Estimated by a model fitted to DFT

Formula, Space group, Case, Functional, Remark, Result
Al2O3, C2/m, "Sb interstitial in the +1 charge state, θ-phase", estimated HSE06, -, diffusion barrier 0.57 eV
3C-SiC, F-43m, Zn_C substitutional defect immediately neighbouring the Bi-on-Si substitution, estimated HSE06, -, binding energy with the Fermi level at the conduction band's bottom 1.32 eV
monoclinic HfO2, -, N on O's site next to Na on Hf's site, estimated HSE06, -, binding energy (positive if they attract) (N_O(+2) + Na_Hf(-3) → N_O–Na_Hf(-1)) 2.31 eV
α-quartz GeO2, -, Zr_Ge-C_i pair, surrogate HSE06, -, binding energy of the -2 complex 1.14 eV
β-Ga2O3, -, phosphorus on the oxygen site next to interstitial oxygen, ML-estimated HSE06, -, binding energy of the pair in charge state +5 2.91 eV
α-quartz SiO2, -, Ca at a site normally held by Si and one Hf atom in place of a host Si atom on neighbouring sites, estimated HSE06, shallow levels aren't counted, 0/-1 thermodynamic level (from VBM) 3.06 eV
BN, F-43m, As-on-B substitution directly beside the Mn-on-B substitution, surrogate HSE06, -, binding energy (positive if they attract) (As_B(+2) + Mn_B(+1) → As_B–Mn_B(+3)) -1.13 eV
diamond cubic Si, Fd-3m, nearest-neighbour pair of the Cu_i defect and interstitial Cu, surrogate HSE06, -, binding energy with the Fermi level at mid-gap -0.19 eV